Estimates from a network trained on simulations for possibly hypothetical materials (not first-principles results)

We ran ML-r2SCANh on Na2Cd(SO4)2 (C2/c) (remark: without LO-TO splitting) and found that its top optical phonon is 1230 cm-1.
When La2Th4SiO13 (R3) is calculated with ML-r²SCAN (remark: without LO-TO splitting), the top optical phonon is 762 cm-1.
We ran ML-r²SCAN on ScNiIn (Pnma) (remark: without LO-TO splitting) and found that its top optical phonon is 242 cm-1.
When Ba2B10O17 (P-1) is calculated with ML-r²SCAN (remark: without LO-TO splitting), the top optical phonon is 1557 cm-1.